Compound; Symmetry; System; Method; Adsorption energy of F by HSE06+D4 [eV]
Ni2SnPd3S4 (nickel tin palladium sulfide); Ibam; (130) face; an ML model of the study of adsorption in HSE06+D4 (starting from r²SCAN's structures); 0.03